| compound | space group | system | method | remark | result |
|---|---|---|---|---|---|
| Co₂Si/Si (110) interface, with segregated Pt | - | - | ML-DFT (r2SCAN) | - | interface energy 0.2 J/m2 |
| Zr₂Os₂Ce₅Sb₂O₃Br | P4mm | - | ML-r²SCAN+rVV10 | - | estimated Eg 0.0 eV |
| Ir₂P/CdTe (110) interface | - | - | ML-r²SCAN with HSE06 band edges | this method failed a lab check | barrier height ΦBn 0.2 eV |
| FeY₂Si₂(20-1) surface | C2/m | - | ML-DFT (r2SCAN) | - | WF 2.7 eV |
| RbTmS₂ (0001) on TaN (11-20) [P-62m] | - | - | ML-r²SCAN+rVV10 | this method failed a lab check | work per unit area to separate the interface into two free surfaces 0.5 J/m2 |
| Fe | Fm-3m | v_{Fe} migration, path: the easiest | ML-HSE06 on a learned potential's paths | - | migration energy 0.7 eV |
| AlTh₂C₂ | I4/mmm | - | ML-r²SCAN+rVV10 | - | estimated Eg 0.0 eV |
| AgTaO₃/LaGa₀.₅Sc₀.₅O₃ heterojunction, pseudomorphic on LSAT(001) | - | - | an ML model of a dielectric-dependent hybrid+SOC | this method failed a lab check | conduction band lineup (second layer measured from the first layer) 2.8 eV |
| Cd (0001)/orthorhombic perovskite-type LaScO₃ (001) interface | - | - | ML-r²SCAN+rVV10 with HSE06 band edges | - | barrier height ΦBn 2.4 eV |
| Rh₇Mo₂Zr₃Ca₆O₃₀ | C2/m | - | ML-DFT (r2SCAN) | - | formation energy per atom -2.3 eV atom⁻¹ |
| AlSb | P6₃mc | H at an interstitial site | an ML model of the study of a defect (r²SCAN+rVV10, against HSE06's band edges) | further charges may be stable | mid-gap defect formation energy in the most favourable chemical-potential limit 1.5 eV |
| amorphous Zn₀.₄₁Sn₀.₂₇Al₀.₁₇Si₀.₁₅O₁.₅₀₅ | - | - | ML-r²SCAN+rVV10 | a learned potential made the glass | ρ 5.0 g/cm^3 |
| Hf (10-10)/1L phosphorene contact | - | - | ML-r²SCAN+rVV10 with HSE06 band edges | this method failed a lab check | barrier height ΦBn 1.0 eV |
| GaCuZr | Pmna | - | ML-r²SCAN+rVV10 | - | K0 136 GPa |
| Na2Ge2O5 | P42/mmc | - | ML-hybrid DFT (HSE06) | without LO-TO splitting | highest-frequency Γ mode without LO–TO splitting 943 cm⁻¹ |
| Al₃Zn₄MgY₂ | P-4m2 | - | ML-DFT (r2SCAN) | - | formation energy per atom -0.4 eV atom⁻¹ |